Approximate values from a learned model for possibly hypothetical materials:

ML-r2SCAN run on SrLaZnWAu2 (space group P-6m2) finished: elastic modulus = 63 GPa